Calculated results with some random noise added

crystal; space group; case; functional; remark; result
monoclinic HfO2; P21/c; O vacancy beside Sc on the Hf site; approximate HSE06; -; transition level above valence band (+1/0) 3.77 eV
α-Al2O3; -; extra, interstitial oxygen atom next to an oxygen atom at an interstitial site; approximate HSE06; O_i–O_i(-4) may not be converged; E(-2/-4) − E_VBM 4.7 eV
silicon; -; Al_Si-V_Si pair; approximate HSE06; at or just beyond a band edge in HSE06; position of the -2/-3 level above the VBM 1.08 eV
bixbyite Y2O3; -; F substituting for O paired with a H interstitial; approximate HSE06; -; E(0/-1) − E_VBM 5.14 eV